Machine-learned estimates follow: all values approximate what the named method would give, and none is a calculation or measurement. Some random noise has been added.

With exchange and correlation described by estimated r2SCAN+rVV10, the work of separation after relaxation for an interface holding 8.8 S atoms per square nanometre between Fe(110) and Pt-ended PtCoO2(0001) (delafossite structure) (remark: this method has passed no lab check, and failed one on pairs that react) is about 3.1 J/m2.
We consider Ag(001) deposited over C impurities at 9.1e14 cm⁻² on SrO(001) (rock salt structure) (remark: not checked against measurements), for which the estimated r2SCAN work of separation (relaxed, with the impurity staying on whichever surface gives the lower energy) is 0.03 J/m².
The value we adopt for the estimated r2SCAN work of separation after relaxation of the W(110)/Hf-ended HfB2(0001) (aluminium diboride structure) interface with N at a coverage of 1/2 ML (remark: not checked against measurements) is 4.19 J/m2.
Question: For the Nb(110)/HfSiO4(101) (zircon structure) interface with 6.9 atoms/nm² of Si (remark: not checked against measurements), what is the work of separation (relaxed, with the impurity staying on whichever surface gives the lower energy) in estimated r2SCAN? Answer: 0.64 J/m².
In this work, the impurity-modified work of separation for the Nb(110)/GaN(10-10) (wurtzite structure) boundary decorated with O at a dose of 1.2e15 cm^-2 (remark: not checked against measurements) at the estimated r2SCAN level is about 1.3 J/m².
Going by estimated r2SCAN, the interfacial work of separation (both surfaces relaxed, impurity retained by the one that binds it more strongly) for Nb(110) deposited over 0.92 ML of Ti on YB-ended aluminium diboride-type YB2(11-21) (remark: not checked against measurements) should be 3.4 J/m².
With the estimated r2SCAN functional, the relaxed work of adhesion for an interface holding 1.1e15 atoms/cm² of N between Ag(001) and CuAl2-type Ta2B(101) (remark: not checked against measurements) works out to 0.88 J/m2.
In the estimated r2SCAN description of Re(0001) on Mo2C(111) (ζ-Fe2N structure) with 6.1e14 H atoms per square centimetre between them (remark: not checked against measurements), the relaxed work of separation (impurity left on the energetically preferred surface) is 2.98 J/m².
Turning to Co-ended CoSi(111) (FeSi structure) covered first with an amount of O equivalent to 1/2 ML and then with W(110) (remark: not checked against measurements), the estimated r2SCAN work of separation (relaxed, with the impurity staying on whichever surface gives the lower energy) amounts to about 1.6 J/m².
Entry for Al(111) deposited over 1.3e15 atoms/cm² of H on MgF2(110) (rutile structure) (remark: not checked against measurements): estimated r2SCAN relaxed work of separation (impurity left on the energetically preferred surface) = 0.2 J/m².
Applied to an interface holding 8.4 Cl atoms per square nanometre between Al(111) and ε-TaN-type TaN(11-20) (remark: not checked against measurements), estimated r2SCAN gives the relaxed work of separation (cost per unit area of detaching the film, with the impurity on the more favourable face) as about 0.10 J/m².
With the estimated r2SCAN+rVV10 functional, the separation energy per unit area (after relaxation, impurity kept on the side that minimizes the energy) for the interface between Ir(111) and KCl(001) (rock salt structure) containing H at an areal density of 9.3 nm^-2 (remark: this method failed a lab check: a work of adhesion's change between two substrates) works out to about 0.5 J/m².
Question: For the interface between Cu(111) and monoclinic tungsten trioxide-type WO3(010) containing 13.5 F atoms per square nanometre (remark: not checked against measurements), what is the relaxed film-substrate work of separation in estimated r2SCAN? Answer: about 0.3 J/m².
System: the interface between Cu3Au(111) and rhombohedral trifluoride-type AlF3(10-10) containing 0.80 ML of Cl (remark: this method failed a lab check: a work of adhesion's change between two substrates); functional: estimated r2SCAN+rVV10; relaxed work of separation (impurity left on the energetically preferred surface): 0.3 J/m².
The relaxed adhesion energy (work per area to split the interface, minimized over which surface keeps the impurity) that estimated r2SCAN assigns to an overlayer of Sn(100) on Mo5Si3(101) (W5Si3 structure) with F at 1.08 monolayer coverage at the buried interface (remark: not checked against measurements) is 0.2 J/m2.
The estimated r2SCAN+rVV10 prediction for the interfacial work of separation of Ni(111) bonded to zircon-type HfSiO4(100) with a sheet density of 5.1e14 Al atoms per cm² in between (remark: this method failed a lab check: a work of adhesion's change between two substrates) is 1.6 J/m2.
Checked the estimated r2SCAN relaxed adhesion energy (work per area to split the interface, minimized over which surface keeps the impurity) for an overlayer of V(110) on spinel-type MgAl2O4(001) with B at a coverage of 1/2 ML at the buried interface (remark: not checked against measurements) and got about 1.08 J/m².
